1. orthorhombic HgK2FrCl5 [Immm, orthorhombic]: ML-r²SCAN + SOC α (VB spin splitting) 0.0000 eV Å
2. BaBeNbZn3BO9 [P-1]: ML-r²SCAN + SOC α (VB spin splitting) 0.0000 eV Å
3. monoclinic Mg3Li2Cl6F2 [C2/m, monoclinic]: ML-r²SCAN + SOC α (VB spin splitting) 0.0000 eV Å
4. antifluorite sodium telluride: ML-r²SCAN + SOC α (VB spin splitting) 0.0000 eV Å
5. monoclinic KTeO8HSe2 [P2_1/c, monoclinic]: ML-r²SCAN + SOC α (VB spin splitting) 0.0000 eV Å
6. CsNiPdF5 [Imma]: ML-r²SCAN + SOC α (VB spin splitting) 0.0000 eV Å
7. monoclinic Tl3KRb2Cl6 [C2/m, monoclinic]: ML-r²SCAN + SOC α (VB spin splitting) 0.0000 eV Å
8. monoclinic AlK3S3 [C2/m, monoclinic]: ML-r²SCAN + SOC α (VB spin splitting) 0.0000 eV Å
9. trigonal UPbCs2O6 [P3m1, trigonal]: ML-r²SCAN + SOC α (VB spin splitting) 0.1194 eV Å
10. orthorhombic Ca3SiBr2 [Immm, orthorhombic]: ML-r²SCAN + SOC α (VB spin splitting) 0.0000 eV Å
11. orthorhombic Ga3AsTe2Se [Pmm2, orthorhombic]: ML-r²SCAN + SOC α (VB spin splitting) 0.3117 eV Å
12. Cs6H5F [C2/m]: ML-r²SCAN + SOC α (VB spin splitting) 0.0000 eV Å
13. trigonal In11Zr3Li9Se2S24 [P3, trigonal]: ML-r²SCAN + SOC α (VB spin splitting) 0.0868 eV Å
14. K6HfZr2Te4Se2S3 [P-1]: ML-r²SCAN + SOC α (VB spin splitting) 0.0000 eV Å
15. orthorhombic ordered Ba1.5Sr0.5Ge [Ibam, orthorhombic]: ML-r²SCAN + SOC α (VB spin splitting) 0.0000 eV Å
16. orthorhombic Sn5Tl2Sb2S11 [Cccm, orthorhombic]: ML-r²SCAN + SOC α (VB spin splitting) 0.0000 eV Å
17. monoclinic Sb3AsS6 [P2_1/m, monoclinic]: ML-r²SCAN + SOC α (VB spin splitting) 0.0000 eV Å
18. orthorhombic IrTe8I5 [Aem2, orthorhombic]: ML-r²SCAN + SOC α (VB spin splitting) 0.3905 eV Å
19. monoclinic potassium tetrafluorochlorate [C2/c, monoclinic]: ML-r²SCAN + SOC α (VB spin splitting) 0.0000 eV Å
20. monoclinic CrAl20Mg3O36 [Cm, monoclinic]: ML-r²SCAN + SOC α (VB spin splitting) 0.0222 eV Å
21. trigonal Li5Sr2Ba3As5Se15 [P-3, trigonal]: ML-r²SCAN + SOC α (VB spin splitting) 0.0000 eV Å
22. monoclinic Fe2Cu2O3S [C2, monoclinic]: ML-r²SCAN + SOC α (VB spin splitting) 0.1105 eV Å
23. monoclinic C10H16Cl5Cu3O4Se2 [C2/c, monoclinic]: ML-r²SCAN + SOC α (VB spin splitting) 0.0000 eV Å
24. NaBTe2 [I4/mcm]: ML-r²SCAN + SOC α (VB spin splitting) 0.0000 eV Å
25. SrH2Te2O8 [C2/c]: ML-r²SCAN + SOC α (VB spin splitting) 0.0000 eV Å
26. tetragonal Zn3CaF8 [P-42m, tetragonal]: ML-r²SCAN + SOC α (VB spin splitting) 0.0226 eV Å
27. BrKCl4 [I-4]: ML-r²SCAN + SOC α (VB spin splitting) 0.0774 eV Å
28. RbSn3GePdO8 [Cm]: ML-r²SCAN + SOC α (VB spin splitting) 0.0972 eV Å
29. orthorhombic Tl3RbBr4 [Cmmm, orthorhombic]: ML-r²SCAN + SOC α (VB spin splitting) 0.0000 eV Å
30. orthorhombic Ta3Li7Na14N12 [Amm2, orthorhombic]: ML-r²SCAN + SOC α (VB spin splitting) 0.0628 eV Å
31. rhombohedral Hf7CaSrO16 [R3, rhombohedral]: ML-r²SCAN + SOC α (VB spin splitting) 0.0651 eV Å
32. triclinic Si16H16N2O [P-1, triclinic]: ML-r²SCAN + SOC α (VB spin splitting) 0.0000 eV Å